Machine-learning estimates, not calculations

Compound; System; Functional; Binding energy (positive if they attract) (Fermi level at the conduction band's bottom) [eV]
sinoite (Si2N2O); nearest-neighbor pair of a Li atom at an interstitial site and Fe replacing a Si atom; ML-HSE06; -0.2